These calculated values have been blurred a little, so none is exact

Calculations on a nearest-neighbor V(O)–H(i) pair in θ-alumina (C2/m) with approximate HSE06 (remark: the atom fills the vacancy) yield a (+1/-1) thermodynamic transition level above the valence band edge of 5.54 eV.
Calculations on a nearest-neighbor Y(Hf)–Y(Hf) pair in o-hafnium oxide (Pca2_1) with approximate HSE06 (remark: the host may rearrange around Y_Hf–Y_Hf(+1)) yield a (+1/0) thermodynamic transition level above the valence band edge of 0.33 eV.
With approximate HSE06, we obtain for a nearest-neighbor Hf(Si)–Si(N) pair in beta-silicon nitride (remark: Hf_Si–Si_N(+4) may not be converged; Hf_Si–Si_N(+3) may not be converged) a (+4/+3) thermodynamic transition level above the valence band edge of -0.06 eV.
Calculations on a nearest-neighbor N(O)–N(O) pair in low quartz (silica) with approximate HSE06 (remark: the host may rearrange around N_O–N_O(0); N_O–N_O(0) may not be converged) yield a (0/-1) thermodynamic transition level above the valence band edge of 4.37 eV.